Predictions of a model fitted to DFT (not calculations).

[an ML model of a learned potential] amorphous GeSiAs (atomic ratio Ge:Si:As = 55:20:25): mass per unit volume = 4.59 g/cm³
[an ML model of a dielectric-dependent hybrid + SOC] β-In0.25Ga1.75O3/β-Al1.5In0.5O3 on β-Al0.75Ga1.25O3(−201) (remark: this method failed a lab check): VBO (β-In₀.₂₅Ga₁.₇₅O₃ − β-Al₁.₅In₀.₅O₃) = 0.19 eV
[ML-DFT-r2SCAN] CaSc₆Bi₃ (space group P4mm, no. 99): ΔE_f = -0.58 eV atom⁻¹
[ML-DFT-r2SCAN] Ba₃PdCd₃ (space group C2/m, no. 12): average linear thermal expansivity at T = 300 K = 19.3 ppm/°C
[ML-r2SCAN+rVV10, quasi-harmonic to first order] MgP₆ (space group P6/mmm, no. 191): average linear CTE at 300 K (r2SCAN) = 11.0 ppm/°C
[ML-DFT-r2SCAN] Ta₃Cr₂Ga₂Fe₁₀ (space group Cmcm, no. 63), (1 1 1) facet: work function φ = 4.22 eV
[ML-r2SCAN with HSE06's shift] amorphous AsSbTe (atomic ratio As:Sb:Te = 16:38:46) (remark: a learned potential made the glass; this method failed a lab check): predicted Tauc gap energy E_T = 0.56 eV
[ML-r2SCAN+rVV10 with HSE06 band edges] Al₂AsP (space group P-4m2, no. 115), O at the As position (remark: further charges may be stable): (+/0) thermodynamic transition level above the valence band edge = 1.38 eV
[ML-HSE06 + SOC] GaN/MgₓZn₁₋ₓO (x = 0.375), strained to GaN (0001) (remark: this method failed a lab check): CBO (Mg₀.₃₇₅Zn₀.₆₂₅O − GaN) = 0.14 eV
[ML-r2SCAN+rVV10 with HSE06 band edges] TeO₃(01-12) [R-3c]/Bi₂O₂Se(101) [I4/mmm] interface: VBO (TeO₃ − Bi₂O₂Se) = -2.74 eV
[ML-r2SCAN+rVV10] amorphous Pb17Te83 (remark: a learned potential made the glass): ΔE_f = 0.00 eV atom⁻¹
[ML-r2SCAN+rVV10] YCCl (space group R-3m, no. 166): plasma frequency ω_p = 2.87 eV
[ML-r2SCAN+rVV10 with HSE06 band edges] BaCaTe₄ (space group P4/nbm, no. 125), Br at the Te position, under the most favorable growth conditions for the defect (remark: further charges may be stable): formation energy (E_F = E_g/2) = 0.98 eV
[ML-DFT-r2SCAN] Ge₂TcO₆ (space group P2₁/c, no. 14), (1 0 0) facet: specific surface energy = 1.30 J m⁻²
[ML-DFT-r2SCAN] CaLa₂Mg₂ (space group Cmcm, no. 63): bulk modulus B = 27.4 GPa
[ML-r2SCAN+rVV10] AlGaAg₆P₄ (space group P-43m, no. 215): predicted bandgap energy = 0.00 eV